These calculated values have been blurred a little, so none is exact

crystal, symmetry, system, functional, remark, result
HfZrO4, Pc, "La on Zr's site next to Sr on Hf's site, an ordered alloy", approximate HSE06 hybrid DFT, -, E_bind (> 0 is attractive) for neutral pair from neutral constituents 0.54 eV
HfSiO4, I41/amd, B on Si's site next to La on Hf's site, approximate HSE06 hybrid DFT, -, E_bind (> 0 is attractive) for B_Si⁰ + La_Hf⁻ -> (B_Si–La_Hf)⁻ 0.39 eV
monoclinic Ga₂O₃, -, complex formed by a substitutional magnesium impurity at the gallium site and a vacant gallium site, approximate HSE06 hybrid DFT, Mg_Ga–v_Ga(-3) may not be converged; Mg_Ga–v_Ga can rearrange into a lower defect; the host may rearrange around v_Ga(-2); v_Ga can rearrange into a lower defect, E_bind (> 0 is attractive) for E_F at midgap -0.42 eV
polar orthorhombic HfO₂, #29, "silver diffusing interstitially, singly positive", approximate r2SCAN meta-GGA, -, E_m along [0 0 1] 1.07 eV
wurtzite GaN, #186, complex formed by a substitutional arsenic impurity at the nitrogen site and a vacant gallium site, approximate HSE06 hybrid DFT, As_N–v_Ga(0) can rearrange into a lower defect; As_N–v_Ga can rearrange into a lower defect, E_bind (> 0 is attractive) for E_F at midgap 4.13 eV
alpha-quartz SiO₂, -, complex formed by a substitutional germanium impurity at the silicon site and interstitial oxygen, approximate HSE06 hybrid DFT, -, E(+/0) - E_VBM 1.18 eV
zincite (ZnO), -, complex formed by a substitutional lithium impurity at the zinc site and lithium at an interstitial site, approximate HSE06 hybrid DFT, a level of Li_Zn(0) may be missing; Li_Zn probably holds its hole too weakly here, E_bind (> 0 is attractive) for neutral pair from neutral constituents 3.37 eV
wurtzite AlN, #186, "aluminum-vacancy-assisted migration of aluminum-site hafnium, doubly negative", approximate HSE06 hybrid DFT, -, barrier to long-range migration in three dimensions 2.49 eV
alpha-Al2O3, R-3c, Ti on Al's site next to Zn on Al's site, approximate HSE06 hybrid DFT, -, E_bind (> 0 is attractive) for Ti_Al⁺ + Zn_Al⁰ -> (Ti_Al–Zn_Al)⁺ 0 eV
fluorite CaF₂, -, complex formed by a substitutional yttrium impurity at the calcium site and a vacant fluorine site, approximate HSE06 hybrid DFT, -, E_bind (> 0 is attractive) for Y_Ca⁺ + Va_F⁰ -> (Y_Ca–Va_F)⁺ 0.28 eV
diamond cubic Si, #227, complex formed by an arsenic substitutional and a zinc substitutional, approximate HSE06 hybrid DFT, -, E_bind (> 0 is attractive) for neutral pair from neutral constituents 2.48 eV
monoclinic ZrO2, P21/c, Mg on Zr's site next to a vacancy of O, approximate HSE06 hybrid DFT, the host may rearrange around Mg_Zr–v_O(+2), E(2+/0) - E_VBM 0.88 eV
C, Fd-3m, As on C's site next to O on C's site, approximate HSE06 hybrid DFT, -, E_bind (> 0 is attractive) for As_C⁺ + O_C⁰ -> (As_C–O_C)⁺ 1.51 eV
anatase (TiO₂), -, complex formed by a substitutional nitrogen impurity at the oxygen site and a substitutional nitrogen impurity at the oxygen site, approximate HSE06 hybrid DFT, N_O–N_O(+6) may not be converged; a level of N_O–N_O may be missing, E(6+/4+) - E_VBM 1.61 eV
LiTaO3, R3c, "Na migration by the interstitial mechanism, rhombohedral, charge +1", approximate HSE06 hybrid DFT, -, barrier to long-range migration in three dimensions 2.89 eV
β-Si₃N₄, -, complex formed by a substitutional oxygen impurity at the nitrogen site and a vacant nitrogen site, approximate HSE06 hybrid DFT, the host may rearrange around O_N–v_N(-3); the host may rearrange around O_N(-1), E_bind (> 0 is attractive) for O_N⁻ + Va_N²⁻ -> (O_N–Va_N)³⁻ 0.82 eV
La2O3, P-3m1, "F migration by the vacancy mechanism, hexagonal, on O's site, paired with a vacancy of O, charge +3", approximate r2SCAN meta-GGA, "The guest and the vacancy have formal charges of one sign, so they may repel, and be kept together only by the definition", (0 0 1) in-plane migration barrier 0.88 eV
bixbyite In₂O₃, #206, complex formed by a substitutional zinc impurity at the indium site and hydrogen at an interstitial site, approximate HSE06 hybrid DFT, -, E(+/0) - E_VBM 0.49 eV
4H-SiC, -, complex formed by a substitutional aluminum impurity at the silicon site and a vacant silicon site, approximate HSE06 hybrid DFT, Al_Si–v_Si(0) can rearrange into a lower defect; Al_Si–v_Si can rearrange into a lower defect; v_Si can rearrange into a lower defect, E_bind (> 0 is attractive) for Al_Si⁰ + Va_Si⁰ -> (Al_Si–Va_Si)⁰ 0.37 eV
cubic Y₂O₃, #206, oxygen–yttrium divacancy, approximate HSE06 hybrid DFT, -, E_bind (> 0 is attractive) for Va_O⁰ + Va_Y³⁻ -> (Va_O–Va_Y)³⁻ 0.8 eV
zinc-blende GaP, F-43m, Mg on Ga's site next to Zn on Ga's site, approximate HSE06 hybrid DFT, -, E_bind (> 0 is attractive) for Mg_Ga⁻ + Zn_Ga⁻ + h⁺ -> (Mg_Ga–Zn_Ga)⁻ 0.39 eV
2H-MoS₂, #194, complex formed by a substitutional fluorine impurity at the sulfur site and a substitutional tantalum impurity at the molybdenum site, approximate HSE06 hybrid DFT, -, E_bind (> 0 is attractive) for E_F at the VBM 1.34 eV
diamond-cubic Ge, Fd-3m, P on Ge's site next to Sn on Ge's site, approximate HSE06 hybrid DFT, -, E_bind (> 0 is attractive) for neutral pair from neutral constituents -0.11 eV
rutile GeO₂, #136, "manganese diffusing interstitially, triply positive, unpaired electrons: 4", approximate HSE06 hybrid DFT, -, E_m along [0 0 1] 0.62 eV